# Learned estimates of DFT results for known or invented materials

We ran ML-r2SCAN on the (212) face of PdMnY₂C (P4/mmm, #123) and found that its electron work function is 3.09 eV.
When K3Sr2ZrSeF9 (C2/m) is calculated with ML-r2SCAN+rVV10, the average electron effective mass is 3.6 m_e.
We ran ML-HSE06 on Se_As in AlK₃As₂ (P1̄, #2) (remark: further charges may be stable) and found that its (+1/0) thermodynamic transition level above the valence band edge is 1.07 eV.
When the In₀.₆₂₅Ga₀.₃₇₅As₀.₁₂₅P₀.₈₇₅/HgₓZn₁₋ₓS (x = 0.4375) interface on InP(110) is calculated with ML-HSE06 + spin-orbit coupling (remark: this method failed a lab check), the valence band offset Ev(In₀.₆₂₅Ga₀.₃₇₅As₀.₁₂₅P₀.₈₇₅) − Ev(Hg₀.₄₃₇₅Zn₀.₅₆₂₅S) is 0.53 eV.
We ran ML-r2SCAN+rVV10 with HSE06 band edges on a hexagonal MgTe(101̄0)/tetragonal CaO₂(001) heterostructure and found that its valence band offset Ev(MgTe) − Ev(CaO₂) is 1.58 eV.
We ran ML-HSE06 on AlSc₁₆Ge₁₅O₅₆ (R3̄m, #166) and found that its estimated band gap Eg is 0.00 eV.
We ran ML-r2SCAN on Rb2AgIn7 (P4mm) and found that its estimated band gap Eg is 0.00 eV.
When Tl₂SbO₄ (P1̄, #2) is calculated with ML-r2SCAN+U, the bulk elastic modulus is 38.6 GPa.
We ran ML-r2SCAN+rVV10 with HSE06 band edges on W on V's site in RbPdVS4 (I4/mcm) (remark: further charges may be stable) and found that its (+1/0) thermodynamic transition level above the valence band edge is 1.49 eV.
When a hexagonal TaSi₂(0001) contact to rhombohedral TlBiS₂(101̄4) is calculated with ML-r2SCAN+rVV10 with HSE06 band edges (remark: this method failed a lab check), the Ec − EF at the interface is -0.39 eV.
We ran an ML model of a dielectric-dependent hybrid + spin-orbit coupling on the LaAlₓSc₁₋ₓO₃ (x = 0.75)/LaAlO₃ interface on KTaO₃(001) (remark: this method failed a lab check) and found that its conduction band offset Ec(LaAlO₃) − Ec(LaAl₀.₇₅Sc₀.₂₅O₃) is -0.58 eV.
We ran ML-r2SCAN+rVV10 with HSE06 band edges on Sn on Te's site in CsHoZnTe3 (Cmcm) (in the growth that favours it most) (remark: further charges may be stable) and found that its formation energy ΔEf with the Fermi level at the center of the bandgap is 1.85 eV.